Output of a DFT surrogate (not first-principles results)

ML-r2SCAN+rVV10 with HSE06 band edges predicts that a tetragonal Ti5Se4(100) contact to cubic CdS(100) (remark: this method failed a lab check) has an electron barrier of 0.1 eV.

ML-r2SCAN+U gives Ba2Ni2BrF7 [No. 11] a mean electron mass of 16 m_e.

ML-r2SCAN with HSE06 band edges gives F on O's site in GaTaO4 [P2/c] (remark: further charges may be stable) a transition level above valence band (+1/0) of 4.5 eV.

ML-r2SCAN+rVV10 predicts that TiN(001)/Ti-ended Ti5Si3(10−11) (Mn5Si3 structure) (remark: this method failed a lab check) has a work of separation of 2.2 J/m².